Within ML-r²SCAN, Y2Pt9Ag (space group P4/mmm) is found to have an estimated band gap of 0.00 eV.
amorphous As₄₃Ge₃₁Te₂₆ was studied in ML-r²SCAN+rVV10 (remark: a learned potential made the glass), where its Young's modulus equals 32.0 GPa.
Sc₆NiCa (space group I4/mmm) was studied in ML-r²SCAN, where its plasma frequency equals 1.94 eV.
Within ML-r²SCAN, LaSc₇Mn₈Cr₈S₃₂ (space group C2/c) is found to have a shear modulus of 40.3 GPa.
Within ML-HSE, Li2MgSnSe4 (space group Pmn21) is found to have an electronic permittivity of 4.75.
Within ML-HSE, K₄GeSe₄ (space group P2₁) is found to have an estimated band gap of 2.96 eV.
Sc₅InS₉ (space group P-1) was studied in ML-r²SCAN+rVV10, where its shear modulus equals 35.9 GPa.
double-layer Ta₃Br₈ was studied in ML-r²SCAN+rVV10 (remark: this method failed a lab check), where its work of separation equals 0.238 J/m².